non-crystalline antimony-tellurium-selenium (24 at.% Sb, 54 at.% Te and 22 at.% Se) was studied in ML-r2SCAN+rVV10 (remark: a learned potential made the glass), where its Young's modulus equals 20 GPa.
NaI(100) [Fm$\bar{3}$m] on top of GaSb(110) [F$\bar{4}$3m] was studied in ML-r2SCAN+rVV10 (remark: this method failed a lab check), where its work of separation equals 0.2 J/m².
a (10$\bar{1}$4)-oriented Co$_2$Pb$_3$Pt surface (No. 164) was studied in ML-r2SCAN+rVV10, where its work function equals 4.1 eV.
A pair of Hf_Mn and Mn_Hf antisite defects in MnHfO$_4$ (No. 13) (charge: 0) was studied in ML-r2SCAN+U, where its energy to exchange two nearby atoms equals 1.8 eV.